ML estimates for possibly hypothetical materials:

ML-r2SCAN meta-GGA run on amorphous SiO2/HfO2 with an oxide layer of 50% Mg and 50% Y (remark: a learned potential made the glass; this method failed a lab check; the HfO2 is largely crystalline) finished: ΔVth = -0.371 V
ML-r2SCAN meta-GGA run on Ag2Mg(CO3)2 (C2/m), (20-1) surface finished: γ_surf = 0.42 J/m²
ML-r2SCAN+rVV10 with HSE06 band edges run on V(110) on LaOCl(001) (matlockite structure) finished: Schottky barrier Φn = 1.32 eV
ML-r2SCAN+rVV10 run on bismuth oxysulfide (P6̄m2, hexagonal) finished: K0 = 96 GPa
ML-HSE06 hybrid DFT run on Al₀.₆₂Si₀.₂₈Ti₀.₀₇Ta₀.₀₃OxNy glass (N/(N+O) = 0.3) (remark: a learned potential made the glass) finished: estimated band gap (tail states included) = 3.47 eV
ML-r2SCAN+rVV10 with HSE06 band edges run on cubic HfRu (110) contact on cubic LiCl (100), coincidence cell 2 (remark: this method failed a lab check) finished: Schottky barrier Φn = 3.04 eV
an ML model of the study of adsorption in HSE06+D4 (starting from r2SCAN+rVV10's structures) run on TmPrS₃ (100) surface (P2₁/m, monoclinic) finished: adsorption energy E_ads of CO calculated using HSE06 with the D4 dispersion correction = -0.52 eV
ML-r2SCAN meta-GGA run on Ta₈BaO₁₄ (Pbam, orthorhombic) finished: conduction-band effective mass = 1.45 m₀
ML-r2SCAN+D3 run on amorphous Si15Sb13Te72 (remark: a learned potential made the glass) finished: per-atom formation energy = 0.04 eV atom⁻¹
ML-r2SCAN+rVV10 run on Pu₂YTl₃Te₆ (C2/m, monoclinic) finished: estimated bandgap = 0.52 eV
ML-r2SCAN+rVV10 run on W₂VTe₂Se₄ (P3m1, trigonal) finished: ΔHf = -0.50 eV atom⁻¹
ML-r2SCAN meta-GGA run on rhenium (P6₃/mmc, hexagonal), dilute Al impurity finished: solution energy relative to the elemental solute = -0.18 eV